Task: estimate the ML-r²SCAN+rVV10 result for a-La₂O₃–Sc₂O₃–Nb₂O₅–SiO₂ (30.3 mol% La₂O₃, 30.3 mol% Sc₂O₃, 22.9 mol% Nb₂O₅, 16.5 mol% SiO₂) (remark: a learned potential made the glass).
Answer: elastic modulus 94 GPa